Rough figures, taken from calculations and perturbed at random

SiC in P63mc, mobile interstitial Mo with charge 0, 4H by approximate r2SCAN (remark: The lowest form's or the saddle's largest moves, in the smaller cell and then in HSE06, add up to over 0.8 Å, so HSE06's value is less sure; If the spin changes on the way, to 2 unpaired electrons, the barrier in r2SCAN could be as low as 3.34 eV) → migration barrier (within the (0 0 1) plane) 3.57 eV
WSe2, O on Se moving with a neighbouring V_Se [0], bulk 2H by approximate r2SCAN → hopping barrier for long-range diffusion (within the (0 0 1) plane) 3.5 eV
YOF, substitutional Mg on the Y sublattice diffusing with a Y vacancy, q = -4, rhombohedral by approximate r2SCAN (remark: 1 of the search's elastic bands or relaxations gave no result, which could hide a lower path; The guest and the vacancy have formal charges of one sign, so they may repel, and be kept together only by the definition) → migration barrier (within the (0 0 1) plane) 3.45 eV
monoclinic ZrO2, C atom occupying an O site by approximate HSE06 → +3/-2 thermodynamic level below the CBM 2.1 eV
hexagonal GaN, first-neighbour pair formed by O occupying one N site and O at a site normally held by N by approximate HSE06 → pair binding energy for a Fermi level at the conduction band's bottom -0.11 eV
α-quartz GeO2, nearest-neighbor pair of a P atom occupying a Ge site and N at an O site by approximate HSE06 → complex binding energy with E_F at mid-gap 0.82 eV
alpha-quartz SiO2 in P3221, Mg_Si-F_i pair by approximate HSE06 (remark: Mg_Si–F_i(-1) can rearrange into a lower defect; Mg_Si–F_i can rearrange into a lower defect) → thermodynamic charge transition level (-1/-2) from the valence band 3.52 eV
silicon, complex of an Au_Si substitution and an extra, interstitial Fe atom by approximate HSE06 → energy of the 0/-1 transition above the valence band top 0.64 eV
monoclinic HfO2, S on O's site next to Si on Hf's site by approximate HSE06 (remark: some electrons of S_O–Si_Hf(-2) may be the host's own; a level of S_O–Si_Hf may be missing) → ε(0/-2) − E_V 4.91 eV
Al2O3 in R-3c, substitutional Ga on the Al sublattice diffusing with a Al vacancy carrying total charge -3, corundum by approximate HSE06 → migration energy (in all three dimensions) 2.52 eV
TiO2 in P42/mnm, K_i^+1, rutile by approximate r2SCAN → hopping barrier for long-range diffusion (along [0 0 1]) 1.59 eV
zinc-blende SiGe in F-43m, Sb at a site normally held by Si in the first coordination shell of substitutional P on the Si site, an ordered alloy by approximate HSE06 (remark: P_Si(+1) can rearrange into a lower defect) → binding energy (positive if they attract) (P_Si(+1) + Sb_Si(+1) → P_Si–Sb_Si(+2)) 0.52 eV
HfZrO4 in Pc, substitutional N on the O sublattice next to Ta on the Hf site, an ordered alloy by approximate HSE06 → transition level for +2/0 relative to the VBM 1.55 eV
tetragonal SrTiO3, fluorine in place of one oxygen atom paired with a fluorine atom occupying an oxygen site by approximate HSE06 (remark: sensitive to the host's soft mode; the perfect host can distort, which the reference lacks) → neutral binding energy -0.16 eV
In0.5Ga0.5As, with In and Ga in alternate (001) planes (the real alloy is mostly random), complex of a Te atom occupying an As site and Te in place of one As atom by approximate HSE06 → binding energy for all-neutral constituents -0.18 eV
3C-GaP, nearest-neighbour configuration of the N_P substitutional defect and the V_Ga defect by approximate HSE06 (remark: N_P–v_Ga can rearrange into a lower defect) → energy of the -1/-2 transition above the valence band top 0.51 eV